Properties predicted by machine learning for materials that may not exist (not first-principles results):

ML-r²SCAN+rVV10 predicts that Cu3Au(111) deposited on BaO-terminated BaZrO3(001) (remark: this method failed a lab check) has a work of separation W_sep of 0.81 J/m^2.